Surrogate-model predictions

ML-HSE06 predicts that a complex of a C_O substitution and tellurium in place of one oxygen atom in bixbyite In2O3 (remark: shallow levels aren't counted) has a transition level above valence band (+4/+2) of 2.06 eV. ML-HSE06 predicts that a single Mo atom replacing Hf immediately neighbouring Na on the Hf sublattice in m-HfO2 (remark: shallow levels aren't counted) has a transition level for -1/-2 relative to the VBM of 3.37 eV.